## Ni3Sb contact to ZnO(0001)
ML-r2SCAN with HSE06 band edges results
remark: this method failed a lab check
electron injection barrier: -0.19 eV

## VS2Cl2 homobilayer
ML-r2SCAN+rVV10 results
remark: this method failed a lab check
separation work: 0.223 J m⁻²

## B5 Na1 O10 Pb2 [P2_1/m]
ML-r²SCAN results
static dielectric constant κ: 11.6

## amorphous Te64Nb14La13Zr9 oxide
ML-r2SCAN+rVV10 results
remark: a learned potential made the glass
Young's modulus of elasticity: 52.6 GPa

## Ag on GaN(000-1)
ML-r²SCAN results
areal energy density of the interface: 1.67 J m⁻²

## weberite Ca2Sb2O7, Y on the Ca site (Y_Ca), in the growth environment that most promotes this defect
ML-r2SCAN with HSE06 band edges results
remark: further charges may be stable
formation energy (EF = Eg/2): -0.99 eV

## Bi1 Cd1 Ir3 S33 Zn26 [R3], Cd vacancy hopping, ion charge: 2, path: the easiest
ML-HSE06 on a learned potential's paths results
activation energy for migration: 1.65 eV

## Tl2SrCdCl6 [R-3]
ML-r2SCAN+rVV10 results
formation energy per atom: -1.76 eV/atom